These calculated values have been blurred a little, so none is exact

According to approximate r²SCAN, Al hopping between interstitial positions in HfO2 (Pca21) (polar orthorhombic, triply positive) (remark: 1 of the search's elastic bands or relaxations gave no result, which could hide a lower path) has a migration energy barrier along the [0 0 1] direction of 2.48 eV.

According to approximate r²SCAN, vacancy-mediated C diffusion on the O sublattice in GeO2 (P3121) (α-quartz, doubly negative) has a migration energy barrier along the [0 0 1] direction of 2.62 eV.

At the approximate HSE06 level, the Fe_Ga-F_i complex in hexagonal GaN (remark: Fe_Ga–F_i can rearrange into a lower defect) shows a (0/-1) thermodynamic transition level below the conduction band edge of 2.3 eV.

At the approximate HSE06 level, the N_O-V_O complex in monoclinic ZrO2 (remark: the host may rearrange around N_O–v_O(+7); N_O–v_O(+7) may not be converged) shows an E_bind for Fermi level at the host's own trapped hole's level (energy released on pairing) of -0.79 eV.